A fitted model's guesses for possibly hypothetical materials (not calculations):

When a dilute Ba solute in Co in Fm-3m is calculated with ML-r²SCAN, the heat of solution from its element is 5.8 eV. We ran ML-r²SCAN on Li3Ca6Al7Te8Au4 in P-1, #2 and found that its bulk modulus is 47 GPa. We ran ML-r2SCAN+rVV10 with HSE06 band edges on the titanium(0001)/hafnium silicate (101) (zircon type) interface and found that its electron barrier is 2.5 eV. When Fe72B14Sc14 metallic glass is calculated with ML-r²SCAN (remark: a learned potential made the glass), the density is 6.4 g/cm³. We ran ML-HSE06 + spin-orbit coupling on Al0.375Ga0.625N/In0.0625Al0.9375N on AlN(10−10) (remark: this method failed a lab check) and found that its hole barrier from the first layer into the second is 0.4 eV. When a-Ta2O5-TiO2-GeO2-Nb2O5 (molar ratio 29.3:38.7:28:4) is calculated with ML-r2SCAN with HSE06's shift (remark: a learned potential made the glass; this method failed a lab check), the estimated Tauc gap is 4.4 eV. When Cu3Ag on a-ZrO2 is calculated with ML-r²SCAN (remark: a learned potential made the glass), the unrelaxed work of separation is 0.9 J/m². When Pt3Fe on a-Al2O3, with 4.5 O/nm² at the interface is calculated with ML-r²SCAN (remark: a learned potential made the glass; this method failed a lab check), the effective work function is 6.1 eV. When K9MoO4 in C2/m is calculated with ML-r2SCAN+rVV10, the estimated band gap is 0.0 eV. When a film of WC-type molybdenum phosphide (0001) on wurtzite-stannite Cu2MgSiSe4(110), fit 3 is calculated with ML-r2SCAN+rVV10 with HSE06 band edges (remark: this method failed a lab check), the electron barrier is 1.0 eV. When Ta3Co2Sb2 in I4/mmm, #139 is calculated with ML-r²SCAN, the formation energy is -0.1 eV per atom. When amorphous Ta2O5-doped SiO2 (5.3 mol% Ta2O5) is calculated with ML-r²SCAN (remark: a learned potential made the glass), the static dielectric constant is 4.5. When a-Te59As41 is calculated with ML-r2SCAN+D3 (remark: a learned potential made the glass), the estimated gap without tail states is 1.0 eV. When GeIr2O5 in P2_1/c, #14 is calculated with ML-PBEsol, the phonon-limited resistivity at 300 K is 25 μΩ cm. We ran ML-r²SCAN on largely disordered Zr3Cr on a-HfSiO4, with 2 O/nm² at the interface (remark: a learned potential made the glass) and found that its unrelaxed work of separation is 2.8 J/m². When the SrGe4O9 (100) surface in C2, #5 is calculated with ML-r²SCAN, the surface energy is 1.2 J/m². When Fm-3m GdSb(100) on Pmc21 ScAlN2(010) [wurtzite (10-10)], fit 2 is calculated with ML-r2SCAN+rVV10 (remark: this method failed a lab check), the work of separation is 1.2 J/m². We ran ML-r²SCAN on Zr2CoPdPt4 in P4mm, #99 and found that its plasma frequency is 3.7 eV. When Ba3Sr3Ge2Ru2O14 in P3m1, #156 is calculated with ML-r²SCAN, the shear modulus is 59 GPa. When the TlIn4Al6IrO18 (11-23) surface in P312, #149 is calculated with ML-r²SCAN, the ionization energy is 5.4 eV. We ran ML-r²SCAN on Al3VO7 in R3, #146 and found that its electron effective mass is 11 electron masses. When the hafnium nitride (100)/single-layer MoSi2N4 contact is calculated with ML-r2SCAN+rVV10 with HSE06 band edges (remark: this method failed a lab check), the electron barrier is -0.1 eV. We ran ML-r2SCAN+rVV10 with HSE06 band edges on Fe(110) on Hf-ended SrHfO3(010) (orthorhombic perovskite structure) and found that its electron barrier is 2.3 eV. We ran ML-r2SCAN+rVV10 on ZnPt3S4 in P-43n, #218 and found that its estimated band gap is 0.4 eV. We ran ML-r2SCAN with hybrid band edges on silicon with an a-Al0.6Y0.4O1.29N0.14 overlayer (remark: a learned potential made the glass; this method failed a lab check) and found that its electron barrier is 1.6 eV. When the (101) surface of Ca5MgZn6 in Immm is calculated with an ML model of the study of adsorption in HSE06+D4 (starting from r2SCAN's structures), the adsorption energy of N by HSE06+D4 is -0.9 eV. When SrNpCrO7 in Pbcn, #60 is calculated with ML-HSE06, the electronic permittivity is 3.5. We ran an ML model of a dielectric-dependent hybrid + spin-orbit coupling on the BiAlO3–calcium zirconate heterointerface, coherently strained to (001)-oriented LaInO3 (remark: this method failed a lab check) and found that its electron barrier from the first layer into the second is 2.5 eV. When amorphous Dy0.8Nb0.2O1.7 on InGaAs2 is calculated with ML-r2SCAN with hybrid band edges (remark: a learned potential made the glass; this method failed a lab check; 4f levels left out), the electron barrier is 2.4 eV. When amorphous Ge54Te29Se17 is calculated with ML-r2SCAN+rVV10 (remark: a learned potential made the glass), the Young's modulus is 33 GPa. We ran ML-r2SCAN+rVV10 with HSE06 band edges on P-3m1 Tm2O2S(01-11) on Pbcm TlF(100) (remark: 4f levels left out) and found that its valence offset (film less substrate) is 0.7 eV. We ran ML-r2SCAN+U+rVV10 on K3Mn2Br9 in P-1, #2 (remark: without LO-TO splitting) and found that its highest zone-center phonon is 264 cm⁻¹.